# ML estimates for known or invented materials (not first-principles results)

At the ML-DFT-r2SCAN level, orthorhombic GaNi<sub>2</sub>Ir<sub>2</sub> (Cmmm) shows a ħω_p of 4.75 eV.
At the ML-DFT-r2SCAN level, orthorhombic GaZn<sub>2</sub>Sc (Pnma) shows a ħω_p of 2.85 eV.
At the ML-DFT-r2SCAN level, tetragonal AuNi<sub>4</sub>Ba<sub>2</sub>As<sub>3</sub> (P-4m2) shows a ħω_p of 3.47 eV.
According to ML-DFT-r2SCAN, hexagonal FeWAs (P-62m) has a ħω_p of 1.82 eV.
According to ML-DFT-r2SCAN, triclinic Ag<sub>2</sub>MnSe<sub>3</sub> (P1) has a ħω_p of 1.54 eV.
At the ML-DFT-r2SCAN level, orthorhombic NiInAl<sub>3</sub>Be<sub>2</sub> (Ibam) shows a ħω_p of 5.16 eV.
According to ML-DFT-r2SCAN, trigonal Sn<sub>4</sub>Fe<sub>3</sub>Y<sub>2</sub>La<sub>4</sub>Ge<sub>2</sub> (P-3m1) has a ħω_p of 1.38 eV.
At the ML-DFT-r2SCAN level, orthorhombic Mg<sub>6</sub>TmSr<sub>5</sub> (Immm) shows a ħω_p of 3.56 eV.
According to ML-DFT-r2SCAN, orthorhombic Ga<sub>6</sub>Cu<sub>5</sub>Pd (Immm) has a ħω_p of 7.01 eV.
At the ML-DFT-r2SCAN level, Ti3Ta3Sn2 (R32) shows a ħω_p of 3.06 eV.
According to ML-DFT-r2SCAN, orthorhombic Al<sub>3</sub>Ag<sub>8</sub>La<sub>3</sub> (Immm) has a ħω_p of 3.25 eV.
At the ML-DFT-r2SCAN level, RhSbFe (P21/c) shows a ħω_p of 2.69 eV.
According to ML-r2SCAN+rVV10, PrHgSn2 (P4/mmm) has a ħω_p of 6.41 eV.
At the ML-r2SCAN+rVV10, from the Fermi surface level, cubic NaHgAl (Pn-3) shows a mean intraband plasma frequency of 2.34 eV.
According to ML-DFT-r2SCAN, Sc5GeS4 (P-6m2) has a ħω_p of 3.66 eV.
According to ML-DFT-r2SCAN, HfMn4Fe (F-43m) has a ħω_p of 1.70 eV.
According to ML-r2SCAN+rVV10, rhombohedral NbRb<sub>6</sub>O<sub>6</sub> (R-3) has a ħω_p of 0.38 eV.
At the ML-r2SCAN+rVV10 level, monoclinic Ni<sub>2</sub>MgSr<sub>2</sub>AsP<sub>2</sub> (C2) shows a ħω_p of 2.76 eV.
At the ML-DFT-r2SCAN level, tetragonal NiCr (P4/mmm) shows a ħω_p of 4.42 eV.
At the ML-DFT-r2SCAN level, monoclinic CrFe<sub>2</sub>Ge (Pm) shows a ħω_p of 2.84 eV.
At the ML-DFT-r2SCAN level, hexagonal RhRu<sub>2</sub>Ni<sub>6</sub>Ca<sub>12</sub> (P6<sub>3</sub>mc) shows a ħω_p of 1.82 eV.
At the ML-DFT-r2SCAN level, monoclinic Mo<sub>2</sub>V<sub>4</sub>Ti<sub>3</sub> (C2/m) shows a ħω_p of 2.86 eV.
At the ML-DFT-r2SCAN level, orthorhombic Ga<sub>3</sub>Ru<sub>3</sub>Hf<sub>2</sub> (Pmmm) shows a ħω_p of 3.55 eV.
According to ML-DFT-r2SCAN, La8AgAl2 (Immm) has a ħω_p of 2.44 eV.